Machine-learning estimates, not calculations

We ran estimated HSE06 on the C_O substitutional defect as a nearest neighbour of the Be interstitial in rutile SnO2 and found that its fixed-charge binding energy for C_O(+6) + Be_i(+2) → C_O–Be_i(+8) is -3.01 eV.

When the Be_B-O_i pair in cubic BN is calculated with estimated HSE06, the binding energy (positive if they attract) (Be_B(-1) + O_i(0) + h⁺ → Be_B–O_i(0)) is 0.86 eV.

When interstitial O beside As replacing a Ga atom in zinc-blende GaP is calculated with ML-predicted HSE06 (remark: shallow levels aren't counted), the transition level for +1/0 relative to the VBM is 1.1 eV.

When Hf on the Rh site paired with a Rh vacancy in Rh (fcc) is calculated with estimated r2SCAN, the rate-limiting migration barrier is 1.94 eV.